Formula & Space group & Functional & α$_s$ (opaque sample) [%] \\
\hline
Sr$_2$Ir$_3$ & Immm, orthorhombic & ML-r2SCAN meta-GGA & 47 \\
Y$_2$Sc$_7$ & Cmcm, orthorhombic & ML-r2SCAN meta-GGA & 45 \\
YRh$_2$Al$_2$ & I4/mmm, tetragonal & ML-r2SCAN meta-GGA & 37 \\
Ca$_3$Pd$_2$Au$_2$ & C2/m, monoclinic & ML-r2SCAN meta-GGA & 41 \\
LaP$_4$Al$_6$ & P$\bar{6}$m2, hexagonal & ML-r2SCAN meta-GGA & 48 \\
BaMg$_{11}$ & I4$_1$/amd, tetragonal & ML-r2SCAN meta-GGA & 20 \\
Sr$_2$Au$_3$ZnGa$_4$ & P$\bar{4}$m2, tetragonal & ML-r2SCAN meta-GGA & 32 \\
Ba3Au7Si2 & P2/m & ML-r2SCAN meta-GGA & 47 \\